Machine-learning estimates for materials that may not exist (not first-principles results)

We ran ML-r2SCAN on Pt3PdEu3TbC4 [#63] and found that its shear modulus is 40.6 GPa.
We ran ML-r2SCAN with HSE06 band edges on C vacancy in Al4C3 [F222] (in the growth that favours it most) (remark: further charges may be stable) and found that its formation energy with the Fermi level at midgap is 1.33 eV.
When Na(110) on a rhombohedral trifluoride-structured AlF3(10−10) substrate is calculated with ML-r2SCAN+rVV10 with HSE06 band edges, the E_c − E_F at the interface is 1.83 eV.
When Pd9Ni3Cu8Ga20 [#99] is calculated with ML-r2SCAN, the estimated energy band gap is 0.00 eV.
When the cubic Pr2O3(110)/SiGe(110) interface is calculated with ML-r2SCAN+rVV10 with HSE06 band edges (remark: 4f levels left out), the VBM of Pr2O3 relative to SiGe is -3.65 eV.
We ran ML-r2SCAN on a dilute V solute in Rh [Fm-3m] and found that its enthalpy of dissolution of the solute from its elemental form is -1.73 eV.
We ran ML-r2SCAN on AlCuGeSe4 [#82] and found that its isotropic average of the lattice thermal conductivity tensor at 300 K without isotopic disorder (phonon Boltzmann equation, r2SCAN meta-GGA) is 6.6 W/(m·K).
When TaRu on CdSe(000-1) is calculated with ML-r2SCAN with HSE06 band edges (remark: this method failed a lab check), the E_c − E_F at the interface is 0.14 eV.
When P-3m1 Cs2PtC2(11-20) on R3c BiAlO3(11-20) is calculated with ML-r2SCAN+rVV10 (remark: this method failed a lab check), the interface separation energy is 0.98 J m⁻².
When substitutional aluminum on the carbon site in BeCN2 [#62] is calculated with ML-HSE06 (remark: further charges may be stable), the acceptor ionization energy (−/0) is 1.82 eV.
When Bi4YBa3 [#123] is calculated with ML-r2SCAN, the plasma frequency is 3.59 eV.
When amorphous Si69La26P5 oxide is calculated with ML-r2SCAN+rVV10 (remark: a learned potential made the glass), the energy of formation ΔE_f is -3.17 eV/atom.